Estimates, from a fitted model

# ML-estimated highest phonon frequency [cm⁻¹]; ML-estimated Young's modulus [GPa]; ML-estimated hardness [GPa]; ML-estimated melting point [K]
Eu2ZrAl2: 260 73 2.54 1300
Na2CdSnTe4 (I-42m, tetragonal): 210 22.3 0.94 940
FeCoF6: 610 68 3.62 910
Na4ZnP2: 390 33.6 1.95 1100
Zn1.51Cd1.49P2: 320 76 2.66 1200
NaRb2InH6 (Fm-3m, cubic): 1500 34.4 2.07 690
Zn0.92Mn2.08O4: 680 167 8.3 1800
Lu5P6Rh3O27: 1100 137 9.6 1600
HoMn0.9Ru0.1O3 (P63cm): 700 180 13.3 2000
Zr0.2Ti0.8C0.94: 670 432 27.5 3300
HoBr2N3: 1500 36.2 1.78 890
HoMn0.95Pb0.05Se3: 220 72 2.45 1500
Rb2TiSe3: 350 27.0 1.29 1100
TiPbO4: 770 178 7.1 1500
MgH2CClO3 (C2/m): 3600 48.9 1.76 750
Rb3Sc2O9: 880 56 2.77 1200
Sr11C2N10: 1700 56 3.28 1400
Ni0.96Se0.04S: 360 132 2.12 1300
CaIr0.2Pt0.8O3: 670 164 9.5 1700
Au2W3O12 (Pbcn, orthorhombic): 970 82 5.3 1000
La0.8Ce0.2AlGe: 360 123 4.21 1700
CsGe2BN4: 1100 192 13.3 1500
CeTeSb2 (P4/nmm): 160 80 2.16 1600
Ca4Si2H2O9: 2200 111 5.8 1700